Crystal & Method & Interfacial energy [J m⁻²] \\
\hline
FePt on Si(001), with segregated B & ML-r²SCAN & 0.34 \\
Ni2Ge on GaSb(110) & ML-r²SCAN & 0.83 \\
VNi$_2$Ga/InGaAs$_2$(001) Schottky contact & ML-r²SCAN & 0.69 \\
YIr/β-Ga$_2$O$_3$(-201) Schottky contact & ML-r²SCAN & -2.29 \\
YNi$_3$/GaN(0001) Schottky contact & ML-r²SCAN & 0.97 \\
K/BAs(110) Schottky contact & ML-r²SCAN & 0.11 \\
Zr$_5$Si$_3$/CdZnTe$_2$(110) Schottky contact & ML-r²SCAN & 0.60 \\
NiZn/diamond(110) Schottky contact & ML-r²SCAN & 4.13 \\
NbPd$_3$/ZnO(0001) Schottky contact & ML-r²SCAN & 0.75 \\
Ni$_2$In/AlGaSb$_2$(001) Schottky contact & ML-r²SCAN & 0.18 \\
Mg$_2$Au/N-terminated diamond(110) Schottky contact & ML-r²SCAN & 4.85 \\
RhTe/InAlAs$_2$(110) Schottky contact & ML-r²SCAN & 0.36 \\
ScSi on InAlP2(110) & ML-r²SCAN & -0.17 \\
Ta on GaN(10-10) & ML-r²SCAN & 0.45 \\
HfRh$_3$/CdZnTe$_2$(001) Schottky contact & ML-r²SCAN & 0.66 \\
AuAl$_2$/CdTe(110) Schottky contact & ML-r²SCAN & 0.81 \\
YC$_2$/ZnS(110) Schottky contact & ML-r²SCAN & -0.92 \\
CaSi$_2$/c-BN(110) Schottky contact & ML-r²SCAN & 2.86 \\
ScCu$_2$Ga/GaN(0001) Schottky contact & ML-r²SCAN & 0.19 \\
SrSi/diamond(111) Schottky contact & ML-r²SCAN & 3.32 \\
Tl/AlGaN$_2$(0001) Schottky contact & ML-r²SCAN & 1.60 \\
Pd2Ge on GaAs(110) & ML-r²SCAN & 0.92 \\
ZrIr$_2$/GaN(0001) Schottky contact & ML-r²SCAN & 1.16 \\
Li/4H-SiC(0001) Schottky contact & ML-r²SCAN & 1.21 \\
RhSi/InAlP$_2$(110) Schottky contact & ML-r²SCAN & 1.21 \\
GdSi on ZnTe(110) & ML-r²SCAN & -0.27 \\
LuSi/Ge(110) Schottky contact & ML-r²SCAN & 0.16 \\
YGa on AlGaN2(000-1) & ML-r²SCAN & 0.68 \\
Mo$_3$Ga/GaN(0001) Schottky contact & ML-r²SCAN & 2.00 \\
Fe3Si on InGaP2(001) & ML-r²SCAN & 1.60 \\
Mo$_2$B/6H-SiC(000-1) Schottky contact & ML-r²SCAN & 2.49 \\
PdTe/GaP(100) Schottky contact & ML-r²SCAN & 0.67 \\